Values estimated by a neural network for materials that may not exist (not first-principles results).

Calculations on a-Sb–Te–Se (12 at.% Sb, 31 at.% Te and 57 at.% Se) with ML-r2SCAN with HSE06's shift (remark: a learned potential made the glass; this method failed a lab check) yield a predicted optical band gap (Tauc) of 0.8 eV.

Calculations on α-In$_{2}$Se$_{3}$ monolayer (tetrahedral In down) on an Al(111) electrode with ML-r2SCAN+rVV10 with HSE06 band edges (remark: this method failed a lab check) yield a Schottky barrier Φ$_{n}$ of 0.2 eV.